Neural-network predictions for materials that may not exist:

crystal	method	remark	work of separation [J/m²]
C2/m TaTe2(20-1) on Fm-3m CaO(100)	ML-r2SCAN+rVV10	this method failed a lab check	0.38
F-43m InSb(100) on Fm-3m Cu(110), fit 2	ML-r2SCAN+rVV10	this method failed a lab check	1.94
HoRh(110) (Pm-3m) on top of sodium oxide (111) (Fm-3m)	ML-r2SCAN+rVV10	this method failed a lab check	0.76
sodium chloride (110) (Fm-3m) on top of SrN2O6(100) (Pa-3)	ML-r2SCAN+rVV10	this method failed a lab check	0.33
LaPb3(100) (Pm-3m) on top of silver(111) (Fm-3m)	ML-r2SCAN+rVV10	this method failed a lab check	1.72
P-3m1 MgCl2(0001) on P4/nmm NaMgAs(001)	ML-r2SCAN+rVV10	this method failed a lab check	0.19
Pnma LaFeO3(100) on Fd-3m Ge(100)	ML-r2SCAN+rVV10	this method failed a lab check	1.33
P-3m1 CaZn2P2(10-11) on P2/c Lu2WO6(001)	ML-r2SCAN+rVV10	this method failed a lab check	1.09
SrGd2O4(001) (Pnma) on top of Nb5N6(0001) (P63/mcm)	ML-r2SCAN+rVV10	this method failed a lab check	1.82
titanium diboride (0001) (P6/mmm) on top of sodium nitrate (0001) (R-3c)	ML-r2SCAN+rVV10	this method failed a lab check	5.91
titanium carbide (100) (Fm-3m) on top of zinc selenide (100) (F-43m), coincidence cell 2	ML-r2SCAN+rVV10	this method failed a lab check	0.88
P63/mmc Co(10-10) on Pnnm Zr2Se(100)	ML-r2SCAN+rVV10	this method failed a lab check	2.85
Cccm SrGa2Te4(110) on P63/mcm Hf5Al3N(10-10)	ML-r2SCAN+rVV10	this method failed a lab check	1.63
Pm-3m LaB6(111) on R-3m CdCl2(0001)	ML-r2SCAN+rVV10	this method failed a lab check	0.27
barium titanate (11-20) (R3m) on top of Ag2ZnSiS4(010) (Pc)	ML-r2SCAN+rVV10	this method failed a lab check	0.83
sodium hydride (100) (Fm-3m) on top of beryllium carbide (111) (Fm-3m)	ML-r2SCAN+rVV10	this method failed a lab check	0.56
hafnium oxide (001) (P42/nmc) on top of gallium oxide (100) (C2/m)	ML-r2SCAN+rVV10	this method failed a lab check	1.09
scandium digermanide (010) (Cmcm) on top of RbTmO2(10-14) (R-3m), coincidence cell 2	ML-r2SCAN+rVV10	this method failed a lab check	1.02
strontium orthovanadate (0001) (R-3m) on top of barium magnesium tungstate (111) (Fm-3m)	ML-r2SCAN+rVV10	this method failed a lab check	1.82
P-3m1 HfTe2(0001) on I4/mmm Ca4Bi2O(001)	ML-r2SCAN+rVV10	this method failed a lab check	0.45
Pa-3 RuTe2(100) on Pm-3m Ti3AlC(100)	ML-r2SCAN+rVV10	this method failed a lab check	2.31
I4/mcm Zr2Si(211) on I4/mmm BaO2(001)	ML-r2SCAN+rVV10	this method failed a lab check	5.57
iridium(111) (Fm-3m) on top of CZTS(100) (I-4)	ML-r2SCAN+rVV10	this method failed a lab check	2.30
iron palladium (001) (P4/mmm) on top of cobalt aluminate (100) (Fd-3m)	ML-r2SCAN+rVV10	this method failed a lab check	2.71
Co2FeSi(110) (Fm-3m) on top of titanium trialuminide (112) (I4/mmm)	ML-r2SCAN+rVV10	this method failed a lab check	3.93
BaPdS2(110) (Cmcm) on top of molybdenum diselenide (0001) (P63/mmc)	ML-r2SCAN+rVV10	this method failed a lab check	0.36
ScNiBi(110) (F-43m) on top of magnesium boron nitride (10-10) (P63/mmc)	ML-r2SCAN+rVV10	this method failed a lab check	1.28
gallium(001) (Cmce) on top of Cu2SnTe3(101) (Imm2)	ML-r2SCAN+rVV10	this method failed a lab check	0.98
tantalum nitride (10-10) (P-6m2) on top of CsHgF3(110) (Pm-3m)	ML-r2SCAN+rVV10	this method failed a lab check	0.98
tungsten(110) (Im-3m) on top of cadmium oxide (100) (Fm-3m)	ML-r2SCAN+rVV10	this method failed a lab check	2.65
strontium bismuth tantalate (100) (Cmc21) on top of antimony triiodide (0001) (R-3)	ML-r2SCAN+rVV10	this method failed a lab check	0.25
Hf3Te2(001) (I4/mmm) on top of gallium phosphide (100) (F-43m)	ML-r2SCAN+rVV10	this method failed a lab check	0.41